Neural-network predictions for known or invented materials.

Q: What does ML-DFT (r2SCAN) give for a (102)-oriented surface of Ru4SnCu5Ga2Y8 [No. 119]?
A: The work function is 3.35 eV.